Rb2BaGeS4 (I-42m)
functional: ML-hybrid DFT (HSE06)
estimated energy band gap: 3.73 eV